Estimates only: a machine-learned model predicted what each named method would give, and no value below is a calculation or measurement. Some random noise has been added.

Surrogate HSE06 pair binding energy (neutral charge states, negative if unbound) for SiGe, ordered as zinc blende (the real alloy is random) containing the Sc-on-Ge substitution and one Nb atom in an interstitial position as nearest neighbours: about 1.7 eV.
For Co at a site normally held by Ge as a nearest neighbour of Ni at an interstitial site in germanium, we find the surrogate HSE06 complex binding energy (sum of the two neutral formation energies minus that of the neutral pair) to be 1.4 eV.
Estimated trap binding energy (last interstitial only, all species neutral, positive if trapped) for the defect in germanium made by adding an extra Mo atom between lattice sites to the dopant-decorated vacancy Ga4V (surrogate HSE06): about 2.3 eV.
[surrogate HSE06] The defect binding energy (pair and separate parts all uncharged, positive means bound) for the 1NN complex of Ni on the Si sublattice with the S-on-Ge substitution in SiGe (F-43m) is 2.0 eV.
Turning to a vacancy whose nearest neighbours include one Se and two Sn in silicon (remark: all defects neutral), the surrogate HSE06 total vacancy-dopant binding energy amounts to 4.3 eV.
Surrogate HSE06 incremental interstitial binding energy for an interstitial Ti atom held at the vacancy-dopant cluster Mg2V in Si (Fd-3m) (remark: all defects neutral): 1.56 eV.
Our surrogate HSE06 estimate of the defect-pair binding energy for a single F interstitial as a nearest neighbour of Sn on a host lattice site in germanium (remark: all defects neutral) is 0.8 eV.
The surrogate HSE06 result for the binding energy (separated minus paired, all defects neutral) of Y occupying one Ge site paired with Zr occupying one Si site at nearest-neighbour distance in SiGe, ordered as zinc blende (the real alloy is random) is 2.85 eV.
Next is Nb substituting for Si and substitutional Se on the Si site on neighbouring sites in SiGe, where surrogate HSE06 puts the association energy (energy released on pairing, with all species neutral) at 0.7 eV.
The surrogate HSE06 value of the defect-defect binding energy for Ru on a host lattice site and Hf at an interstitial site in adjacent positions in the germanium lattice (remark: all defects neutral) is 2.12 eV.
Next is a pair of adjacent defects in germanium comprising a single C atom replacing Ge and substitutional Sb on the Ge site, where surrogate HSE06 puts the neutral-state binding energy at 0.19 eV.
Our surrogate HSE06 estimate of the neutral-interstitial binding energy for a cluster of two Ga substituted next to a vacancy in Si after capturing an extra vanadium atom between lattice sites is 2.22 eV.
Note on the nearest-neighbour configuration of the Ge vacancy and F at a site normally held by Ge in SiGe (remark: all defects neutral): binding energy with surrogate HSE06 is about 2.15 eV.
Next is the dopant-decorated vacancy InSeV in silicon (remark: all defects neutral), where surrogate HSE06 puts the total vacancy-dopant binding energy at 4.90 eV.
Checked the surrogate HSE06 neutral binding energy (referenced to the two isolated neutral defects, positive if pairing is favoured) for the Ba-on-Si substitution directly beside an interstitial Al atom in Si and got 3.04 eV.
The surrogate HSE06 functional places the pair binding energy (energy of the isolated neutral defects minus that of the neutral pair) for an extra Na atom between lattice sites immediately neighbouring Y at a site normally held by Ge in SiGe, ordered as zinc blende (the real alloy is random) at 2.1 eV.
In this work, the total association energy (energy released when the vacancy and all dopants come together, all species neutral) for the SnN3V complex in germanium at the surrogate HSE06 level is 5.32 eV.
